Estimates, from a fitted model

For each compound: ML-estimated band gap [eV]; ML-estimated formation enthalpy [eV/atom]; ML-estimated thermal conductivity k [W m⁻¹ K⁻¹]
rubidium strontium aluminum fluoride Rb2Sr7Al6F34 10.5, -4.02, 1.67
BaB5.88Ta0.12 2.0, -0.48, 18.1
scandium tin sulfide Sc2SnS5 1.6, -1.56, 2.31
Rb2SBr4.6Cl1.4 2.2, -1.02, 0.59
thallium indium silver selenide Tl2In3AgSe6 1.4, -0.53, 0.397
CrCuSb2S6 0.9, -0.44, 1.10
Rb2.97Cs0.03SbO4 3.8, -1.82, 1.36
Ba2LuCo2NO9 1.8, -2.24, 1.63
Zn2SiSnAs4 1.3, -0.26, 4.20
silver mercury aluminum telluride Ag3Hg2Al3Te8 (space group P-4, no. 81) 1.2, -0.35, 0.67
InFe0.5Sc0.5Zn2O5 2.7, -2.10, 5.7
Cs2SeI6 1.3, -0.77, 0.416
sodium erbium hydride NaErH4 3.8, -0.49, 3.71
potassium cadmium gallium sulfide KCd4Ga5S12 2.9, -0.93, 1.67
SnMg2Te2S2 1.4, -0.91, 1.22
BaLi2Ge0.7Si0.3Se4 2.5, -1.33, 1.27
rubidium thallium selenide Rb0.01Tl1.99Se 0.46, -0.31, 1.01
InSb0.88As0.12 0.14, -0.16, 5.8
Ge0.33SeSn0.67 0.9, -0.41, 0.90
manganese zinc selenide Mn0.1Zn0.9Se (space group F-43m, no. 216) 2.8, -0.85, 4.55
cesium ytterbium mercury selenide CsYbHgSe3 1.8, -1.33, 0.65
In6Te10Pb0.97I0.03 (space group P3221) 1.0, -0.41, 0.63
Cs2Pd0.25Y0.75Se8 1.4, -0.83, 0.496
Ba2SmSb0.05In0.95Te5 1.3, -1.47, 0.57
gadolinium chromium selenide GdCrSe3 0.60, -1.39, 1.50
Cs4SnPb3F12 4.1, -2.62, 0.56
barium cadmium telluride BaCdTe2 1.8, -1.24, 0.74
C25.48Ta0.52H16 1.9, 0.09, 6.2
SOHf0.8Si0.2 3.4, -2.66, 2.90
Cd0.6Ba0.4PSe3 2.4, -0.73, 0.77
BaRb2SiSe4 3.2, -1.47, 0.70
MgBaSO 4.1, -2.53, 2.66